Neural-network predictions for possibly hypothetical materials (not calculations).

compound & symmetry & case & functional & remark & result \\
\hline
Cu(110)/SrIn$_{2}$O$_{4}$(100), lattice match 2 & - & - & ML-r2SCAN+rVV10 & this method failed a lab check & work of separation 1.92 J/m² \\
W$_{5}$Re$_{3}$Ti$_{6}$ & P2$_{1}$/m, no. 11 & - & ML-r2SCAN+rVV10 & - & estimated band gap 0.00 eV \\
SmO$_{2}$H$_{2}$Br & P2$_{1}$/m, no. 11 & - & ML-r2SCAN and r2SCAN+rVV10 & - & static permittivity 9.4 \\
BeY electrode on HfO$_{2}$, with 4.5 O/nm² at the interface & - & - & ML-r²SCAN & a learned potential made the glass; this method failed a lab check & effective work function 3.33 eV \\
NaCl(110)/body-centered cubic W(111), lattice match 4 & - & - & ML-r2SCAN+rVV10 & this method failed a lab check & work of separation 0.94 J/m² \\
AlZnSr$_{2}$ & P4/mmm, no. 123 & - & ML-r²SCAN & - & energy of formation -0.15 eV/atom \\
Ir$_{14}$Ga$_{12}$Hf$_{2}$Y$_{4}$Ca$_{9}$ & Amm2, no. 38 & - & ML-r²SCAN & - & plasma frequency 2.44 eV \\
La(001) on Al-ended AlB2(0001) (aluminium diboride structure) & - & - & ML-r2SCAN+rVV10 & this method failed a lab check & work of separation 2.86 J/m² \\
Pt$_{6}$Ba$_{2}$BSb(10-17) surface & R-3m, no. 166 & - & an ML model of the study of adsorption in HSE06 (starting from r2SCAN's structures) & - & adsorption energy of O by HSE06 0.01 eV \\
Ta$_{9}$Zr$_{9}$Y$_{6}$N$_{5}$O$_{6}$ & Pm, no. 6 & - & ML-r2SCAN, from the Fermi surface & - & mean plasma frequency 2.69 eV \\
Ag$_{2}$Re$_{2}$NbTaO$_{13}$(101) surface & P4/mmm, no. 123 & from the bulk band edges & ML-r²SCAN & - & ionization energy 7.04 eV \\
VCrMnO$_{6}$ & P2$_{1}$, no. 4 & - & ML-r2SCAN+U & - & shear modulus 103 GPa \\